Q: What does ML-r²SCAN+rVV10 give for a film of full-Heusler Co$_{2}$MnAl(110) on chalcopyrite MgGeAs$_{2}$(001) (remark: this method failed a lab check)?
A: The work of separation is 2.46 J/m².

Task: estimate the ML-r²SCAN+rVV10 result for P63/mmc MoSe2(0001) on P21/c Ba2TiO4(10-1) (remark: this method failed a lab check).
Answer: work of separation 0.34 J/m²

Task: estimate the ML-r²SCAN+rVV10 result for a film of orthorhombic Ta$_{5}$B$_{6}$(010) on monoclinic TiS$_{3}$(001) (remark: this method failed a lab check).
Answer: work of separation 2.27 J/m²

Q: What does ML-r²SCAN+rVV10 give for a film of rhombohedral Bi$_{2}$GeTe$_{4}$(0001) on tetragonal Zr$_{2}$Si(101) (remark: this method failed a lab check)?
A: The work of separation is 1.70 J/m².

Q: What does ML-r²SCAN+rVV10 give for P63/mmc TaS2(0001) on R-3m NaInSe2(10-14) (remark: this method failed a lab check)?
A: The work of separation is 0.35 J/m².

Q: What does ML-r²SCAN+rVV10 give for a film of Mn5Si3-type Ti$_{5}$Si$_{3}$(0001) on cubic CaSe(100) (remark: this method failed a lab check)?
A: The work of separation is 1.21 J/m².

Q: What does ML-r²SCAN+rVV10 give for a film of CsCl-type TiTc(100) on monoclinic Pt$_{6}$Si$_{5}$(001) (remark: this method failed a lab check)?
A: The work of separation is 5.02 J/m².

Task: estimate the ML-r²SCAN+rVV10 result for a film of hexagonal C(0001) on orthorhombic SrCaSi(100) (remark: this method failed a lab check).
Answer: work of separation 0.55 J/m²

Q: What does ML-r²SCAN+rVV10 give for R3m MoS2(0001) on F-43m CdSe(110) (remark: this method failed a lab check)?
A: The work of separation is 0.22 J/m².

Q: What does ML-r²SCAN+rVV10 give for a film of skutterudite IrAs$_{3}$(100) on HfO$_{2}$(010) [Pbca] (remark: this method failed a lab check)?
A: The work of separation is 1.08 J/m².

Task: estimate the ML-r²SCAN+rVV10 result for Pm-3m ZrRu(100) on P42/mnm MgF2(100) (remark: this method failed a lab check).
Answer: work of separation 0.92 J/m²

Q: What does ML-r²SCAN+rVV10 give for a film of hcp Er(10$\bar{1}$0) on TiO$_{2}$(110) [P4$_{2}$/mnm] (remark: this method failed a lab check)?
A: The work of separation is 3.45 J/m².

Task: estimate the ML-r²SCAN+rVV10 result for a film of cubic BaSnO$_{3}$(110) on cubic RbCl(100) (remark: this method failed a lab check).
Answer: work of separation 0.47 J/m²

Task: estimate the ML-r²SCAN+rVV10 result for a Cu3TaSe4 (110) (P-43m)/Cu2ZnGeS4 (001) (I-42m) stack (remark: this method failed a lab check).
Answer: work of separation 0.79 J/m²

Q: What does ML-r²SCAN+rVV10 give for Fm-3m Ac(100) on P-31m SrSb2O6(10-12) (remark: this method failed a lab check)?
A: The work of separation is 4.28 J/m².

Task: estimate the ML-r²SCAN+rVV10 result for a film of bct In(101) on rhombohedral Ti$_{2}$O$_{3}$(01$\bar{1}$2) (remark: this method failed a lab check).
Answer: work of separation 0.97 J/m²